Estimates for ideal, clean interfaces

P63/mmc ZrNi3(10-11) on Pm-3m VIr3(100) by surrogate r2SCAN+rVV10 → work of separation 5.88 J/m²
interface between Mo (110) and molybdenum disilicide-type WSi2 (001) by surrogate r2SCAN+rVV10 (remark: this method has passed no lab check, and failed one on pairs that react) → work of separation 4.69 J/m²
Im-3m W(110) on Pnnm CaCl2(100) by surrogate r2SCAN+rVV10 (remark: this method failed a lab check: work of separation) → work of separation 0.67 J/m²
AcOCl (001) (P4/nmm) with a SrZrO3 (001) (Pnma) overlayer by surrogate r2SCAN+rVV10 → work of separation 0.73 J/m²
ScN (100) (Fm-3m) with a Ni5Ge3 (100) (C2) overlayer by surrogate r2SCAN+rVV10 (remark: this method failed a lab check: work of separation) → work of separation 2.33 J/m²
Rh (100) (Fm-3m) with a Ta3B2 (110) (P4/mbm) overlayer by surrogate r2SCAN+rVV10 → work of separation 6.3 J/m²
Ti2O (01-11) (P-3m1) with a CaAg (010) (Cmcm) overlayer by surrogate r2SCAN+rVV10 → work of separation 1.46 J/m²
Cmcm HfSi2(010) on F-43m SiC(110) by surrogate r2SCAN+rVV10 (remark: this method failed a lab check: work of separation) → work of separation 2.86 J/m²
Ru4Si3 (001) (Pnma) with a Mo3Ga (100) (Pm-3n) overlayer by surrogate r2SCAN+rVV10 → work of separation 4.64 J/m²
BaCu4S3 (021) (Cmcm) with a Li (100) (Im-3m) overlayer by surrogate r2SCAN+rVV10 (remark: this method failed a lab check: work of separation) → work of separation 1.6 J/m²
MoO2 (101) (P4_2/mnm) with a TiTe2 (0001) (P-3m1) overlayer by surrogate r2SCAN+rVV10 → work of separation 0.69 J/m²
RbErO2 (10-14) (R-3m) with an YTaO4 (010) (P2/c) overlayer by surrogate r2SCAN+rVV10 → work of separation 0.99 J/m²
interface between In (101) and scheelite-type PbWO4 (101) by surrogate r2SCAN+rVV10 (remark: this method failed a lab check: a work of adhesion's change between two substrates) → work of separation 0.45 J/m²
NdZn (110) (Pm-3m) with a Ru (0001) (P6_3/mmc) overlayer by surrogate r2SCAN+rVV10 → work of separation 3.54 J/m²
I23 Bi12GeO20(100) on Fm-3m NaI(100) by surrogate r2SCAN+rVV10 → work of separation 0.43 J/m²
GdGaO3 (100) (Pnma) with a Ti5Te4 (110) (I4/m) overlayer by surrogate r2SCAN+rVV10 (remark: this method failed a lab check: work of separation) → work of separation 0.71 J/m²
I4/m Ti5Te4(110) on Pm-3m LaSn3(110) by surrogate r2SCAN+rVV10 → work of separation 0.77 J/m²
interface between K (110) and Zr-terminated aluminium diboride-type ZrB2 (0001) by surrogate r2SCAN+rVV10 (remark: this method has passed no lab check, and failed one on pairs that react) → work of separation 1.3 J/m²
Na3As (10-10) (P6_3/mmc) with a Nb5N6 (0001) (P6_3/mcm) overlayer by surrogate r2SCAN+rVV10 (remark: this method failed a lab check: work of separation) → work of separation 2.33 J/m²
BaI2 (001) (Pnma) with a SrAl4O7 (100) (C2/c) overlayer by surrogate r2SCAN+rVV10 → work of separation 0.8 J/m²
Fm-3m Co2MnGe(111) on Fm-3m CeO2(111) by surrogate r2SCAN+rVV10 (remark: this method failed a lab check: work of separation) → work of separation 2.73 J/m²
P63/mmc Co(10-10) on P21/c NdSe2(10-2) by surrogate r2SCAN+rVV10 (remark: this method failed a lab check: work of separation) → work of separation 2.08 J/m²
CaNb2O6 (010) (Pbcn) with a NaF (100) (Fm-3m) overlayer by surrogate r2SCAN+rVV10 → work of separation 0.46 J/m²
interface between TiN (001) and α-MoB-type MoB (110) by surrogate r2SCAN+rVV10 (remark: this method has passed no lab check, and failed one on pairs that react) → work of separation 1.9 J/m²